# Neural-network predictions for real and hypothetical materials

With ML-r²SCAN+rVV10 with HSE06 band edges, we obtain for Cu(001) bonded to Li₃PO₄(110) an Ec − EF at the interface of 4.46 eV.
With ML-r²SCAN+rVV10 with HSE06 band edges, we obtain for Li on the Cd site in Cd₃Te₂Se (space group #9) (remark: further charges may be stable) a (-/0) charge transition level above the VBM of 0.03 eV.